1. Zn12Ag9SbTe6Au6 (I4mm, tetragonal): ML-r2SCAN reflectance (650 nm) 55.3 %
2. Gd2Cu2Tl (Imm2, orthorhombic): ML-r2SCAN reflectance (650 nm) 56.6 %